Estimates, from a fitted model

Columns: ML-estimated atomic volume [Å^3]; ML-estimated formation enthalpy [eV/atom]; ML-estimated thermal conductivity [W/mK]; ML-estimated melting point T_m [K]
CsBiC₄S₄N₄ = 21.2, 0.03, 1.21, 590
CrAl = 13.47, -0.16, 20.9, 1700
monoclinic SnH₁₂Hf₄S₂Br₄O₂ (space group P2₁/c, no. 14) = 16.44, -1.01, 1.23, 760
Cu₂F₂O₃Te = 12.79, -1.34, 1.77, 1000
CsY₃F₁₀ = 14.75, -4.26, 2.25, 1400
Nd₂Re₃Ge₅ = 18.29, -0.50, 4.42, 1800
Zn₂Mo₂CO₁₀ = 13.45, -1.85, 1.84, 1100
CdGe2Li2Mg2 = 19.01, -0.34, 2.06, 1000
RbFeBr₃ = 29.7, -1.34, 0.81, 790
KMn2VS7 = 22.2, -0.89, 1.62, 1000
NaCoFe2P3O12 = 11.64, -2.22, 3.53, 1300
Li₂Cu₅H₈Cl₈Se₆ = 17.85, -0.65, 1.02, 550
tetragonal Zr₂Sn (space group I4/mcm, no. 140) = 22.1, -0.65, 18.2, 2200
tetragonal Na₂Pb₀.₀₄Zn₀.₉₆Ge₂Se₆ (space group I4/mcm, no. 140) = 26.0, -0.70, 0.85, 830
BSbH₄NO₄Cl = 11.36, -1.22, 1.12, 610
TiAsS2F6 = 16.80, -2.26, 1.30, 490